crystal & symmetry & case & functional & remark & trap level E$_t$ − E$_v$ (0/−1) [eV] \\
\hline
trigonal LiSc$_2$SbO$_6$ & P31c, trigonal & missing O atom (VO) & ML-r2SCAN with HSE06 band edges & further charges may be stable & 4.67 \\
spodumene (LiAlSi$_2$O$_6$) & - & Mg-on-Al substitution (MgAl) & ML-r2SCAN with HSE06 band edges & further charges may be stable & 1.82 \\
In2CS & P-4m2 & C on S's site & ML-r2SCAN with HSE06 band edges & further charges may be stable & 0.53 \\
monoclinic ordered CdSiAs$_{0.5}$P$_{1.5}$ & C2, monoclinic & Li-on-Cd substitution (LiCd) & ML-r2SCAN with HSE06 band edges & further charges may be stable & 0.00 \\